{"formula": "amorphous Al51Co39Nb10 oxide", "xc": "ML-r²SCAN", "remark": "a learned potential made the glass", "static k value": 11.9}
{"formula": "MoO3 (100)/RbErS2 (10-14) interface", "xc": "ML-r²SCAN+rVV10 with HSE06 band edges", "remark": "4f levels left out", "hole barrier from the film into the substrate [eV]": -2.60}
{"formula": "Pb3Yb", "sg": "Pm-3m, No. 221", "case": "(111) face", "xc": "ML-r²SCAN", "surface energy [J m⁻²]": 0.47}
{"formula": "BaTe3", "sg": "P-421m", "case": "Se on Te's site, in the growth that favours it most", "xc": "ML-r²SCAN+rVV10 with HSE06 band edges", "remark": "further charges may be stable", "defect formation energy with EF halfway between the VBM and CBM [eV]": 0.08}
{"formula": "Y2Ra3O5Cl2", "sg": "I4/mmm, No. 139", "xc": "ML-r²SCAN", "average linear thermal expansion coefficient at 300 K [ppm/°C]": 13.1}
{"formula": "CrAlMn2F14", "sg": "R-3, No. 148", "xc": "ML-r²SCAN+U+rVV10", "B0 [GPa]": 36.4}
{"formula": "Al2Si2O7", "sg": "Aea2, No. 41", "xc": "ML-PBEsol+U", "remark": "without LO-TO splitting", "highest-frequency Γ mode without LO–TO splitting [cm⁻¹]": 1169}
{"formula": "Si–Ca–O–N glass (36 at.% Si, 6.4 at.% Ca, 16.1 at.% O and 41.5 at.% N)", "xc": "ML-r²SCAN with HSE06's shift", "remark": "a learned potential made the glass; this method failed a lab check", "predicted optical band gap Eg from the Tauc plot [eV]": 4.79}